# Learned estimates of DFT results for known or invented materials (not first-principles results)

Sr₂V₁₁Ni₂Rh₂ [P2/m] by ML-DFT-r2SCAN => E_f -0.1 eV atom⁻¹